BaAl4O7 [C2/c]
functional: ML-r2SCAN
pressure derivative of the band gap: 45 meV/GPa

In₁₀Sn₅Te₄Se₆O₁₀ [Cmc2₁]
functional: ML-r2SCAN
hole DOS effective mass: 3.23 m0

BaRuF₆ [P1̄]
functional: ML-HSE06
below-bandgap Fresnel reflectance: 0.0554

FeSbO4 [P2/c], (110) surface
functional: ML-r2SCAN+U
estimated surface gap: 1.71 eV

Ba3Al2Ga4Se12 [Cm]
functional: ML-r2SCAN+rVV10
electron density-of-states effective mass: 0.49 m0

K3H2I3 [C2/m]
functional: ML-r2SCAN with spin–orbit coupling
linear spin-splitting coefficient for holes: 0.0000 eV Å

Hf6RhSn2 [P-62m]
functional: ML-r2SCAN
elastic modulus c44: 84.5 GPa

Sr₂NiO₄Au₃ [P4̄m2]
functional: ML-r2SCAN
optical reflectivity R at 550 nm: 24.4 %

Tb3Mg7Bi7Pd3 [R-3m]
functional: ML-r2SCAN
imaginary part of the dielectric constant due to interband transitions at 1.5 eV: 12.8

TiPt₅Zn₄ [P4/mmm]
functional: ML-r2SCAN
cohesive energy with SOC: 4.35 eV/atom

Mg₄Ge₅Si₂ [P2/m]
functional: ML-r2SCAN
imaginary part of the dielectric constant due to interband transitions at 1.25 eV: 34.6

K₂Rb₂CrGaF₁₆ [C2]
functional: ML-r2SCAN
electron density-of-states effective mass: 15.9 m0